compound; symmetry; system; theory; remark; result
TiFeLaSrBN3; P4/nmm; -; ML-PBEsol; -; largest atom-resolved magnetic moment 1.04 μB
MoB2S4; P-1; S on B's site, in the growth that favours it most; ML-r²SCAN+rVV10 with HSE06 band edges; further charges may be stable; defect formation energy ΔHD,q (q = +1, EF = EV) 2.53 eV
Rh3TaCa2; Cm; -; ML-r2SCAN; -; product of resistivity and mean free path 20.2 ×10⁻¹⁶ Ω m²
B11H11N3S2; P-1; -; ML-r²SCAN+rVV10 shifted to the HSE06 gap; -; photovoltaic efficiency limit of a 0.5 μm film from direct optical transitions 0.5 %
PtMgSi; Pnma; -; ML-r2SCAN; -; elastic constant C44 51.4 GPa
SrCa3Ru2O8; P4mm; -; ML-r²SCAN+U and HSE06; -; elastic constant C11 294 GPa
PdBiCd3LaI4; R3; -; ML-r²SCAN+rVV10; -; cohesive energy 2.81 eV atom⁻¹
inverse spinel Ga2NiO4; Imma; evaluated at temperature T = 300 K; ML-r²SCAN+U; -; median phonon MFP for thermal transport 240 nm
magnesium indium sulfide (100)/cobalt aluminate (100) junction; -; -; ML-r²SCAN+rVV10; -; interfacial dipole energy -0.38 eV
(001)-oriented Al2In2MnS6 surface; C2/m; from the bulk band edges; ML-HSE06; -; electron affinity 4.15 eV
UAg2P2; P-3m1; -; ML-r2SCAN; -; reflectivity for light of wavelength 650 nm 42.3 %
Zn2CaSb2; P-3m1; -; ML-DD-r²SCANH; -; DD-r²SCANH Eg(min. direct) − Eg(fundamental) 0.305 eV